Formula & Method & Remark & Ideal work of separation (W$_{sep}$) [J m-2] \\
\hline
Fm-3m Xe(111) on R-3m CaGa2As2(10-14) & ML-r²SCAN+rVV10 & this method failed a lab check & 0.16 \\